ML estimates for known or invented materials.

According to ML-r2SCAN+rVV10, DyCl3 (021) grown on hexagonal BN (0001) (remark: this method failed a lab check) has an ideal work of separation (W_sep) of 0.2 J/m².
According to ML-r2SCAN, the (201) face of monoclinic NiPd3Si4 in #11 has an energy of hydrogen adsorption with the regularized-restored SCAN (r²SCAN) functional of -0.7 eV.
According to ML-r2SCAN+rVV10, monoclinic Tl3Sr2US6 in #12 has a ΔEf of -1.5 eV per atom.
At the ML-HSE06 level, GdCuCd7In7Se8S8 in Cm shows a predicted energy band gap of 0.4 eV.
At the ML-r2SCAN+rVV10 level, rhombohedral Cu2Mg3S4 in #166 (300 K) shows a phonon thermal conductivity of the isotopically pure crystal of 2.2 W/(m·K).
According to ML-r2SCAN with HSE06 band edges, NiGe on 3C-SiC(001) (remark: this method failed a lab check) has a Schottky barrier to the conduction band of 0.6 eV.
According to ML-r2SCAN, the (100) surface of CoSe3 in P42/mnm has a work function Φ of 5.3 eV.
According to ML-r2SCAN on a learned potential's paths, W migration by the interstitial mechanism in VW2 in I41/amd (path: the easiest) has a migration energy ΔEm of 0.3 eV.